Rough figures, taken from calculations and perturbed at random.

When the interface between Ta₅Si₃ and Si(001), with segregated Ge (remark: this method failed its lab check) is treated with approximate r2SCAN with HSE06 band edges, the p-SBH is 0.84 eV.
The approximate r2SCAN with HSE06 band edges p-SBH for LuSi on Si(110), with segregated Ag (remark: this method failed its lab check) is about 0.7 eV.
The predicted p-SBH for Fm-3m TiC(100) on P-3m1 Ge2Sb2Te5(0001) (remark: this method failed a lab check: a barrier's change between two metals on one substrate), using approximate r2SCAN+rVV10 with HSE06 band edges, is about 0.23 eV.
We report the approximate r2SCAN with hybrid band edges hole tunneling barrier for an InAs channel with an amorphous B₂Hf₂O₇ dielectric (remark: a learned potential made the glass; this method failed its lab check) as about 3.03 eV.
The value we adopt for the approximate r2SCAN+rVV10 with HSE06 band edges p-SBH of Ho(101̄0) on top of MgGeN₂(010) (remark: this method failed a lab check: a barrier's change between two metals on one substrate; 4f levels left out) is 2.87 eV.
With approximate r2SCAN with HSE06 band edges, the p-SBH for the amorphous HfO₂/crystalline W₃Ti interface, with 7 O/nm² at the interface (remark: a learned potential made the glass; doubtful) is about 3.75 eV.
Approximate r2SCAN+rVV10 with HSE06 band edges puts the p-SBH for Pd₂B(110) on top of CuRhO₂(101̄4) (remark: this method failed a lab check: a barrier's change between two metals on one substrate) at 0.93 eV.
The short answer is that the approximate r2SCAN with HSE06 band edges p-SBH for the interface between NbIr₃ and GaN(101̄0) (remark: this method failed its lab check) is 2.1 eV.
For the interface between CoSi₂ and Si(110), with segregated Au (remark: this method failed its lab check), the p-SBH expected from approximate r2SCAN with HSE06 band edges is about 0.6 eV.
Next is the interface between Hf₂Au and AlAs(001) (remark: this method failed its lab check), where approximate r2SCAN with HSE06 band edges puts the p-SBH at about 1.42 eV.
With exchange and correlation described by approximate r2SCAN with hybrid band edges, the hole tunneling barrier for amorphous Nd0.9Sc0.1O1.5 on GaN (remark: a learned potential made the glass; 4f levels left out) is 0.0 eV.
Question: For the interface between Zn and BeTe(001) (remark: this method failed a lab check: a barrier's change between two contacts on one III–V crystal; this method failed a lab check: a barrier's change between two nitrides or other such compounds on Si or Ge), what is the p-SBH in approximate r2SCAN with HSE06 band edges? Answer: 0.50 eV.
